Formula; Space group; Functional; Result
NbCrGe; Amm2; ML-r2SCAN meta-GGA; net spin moment 0.000 μB/atom
LaAu2Ag2; I4/mmm; ML-r2SCAN meta-GGA; interband ε2 at 0.5 eV 55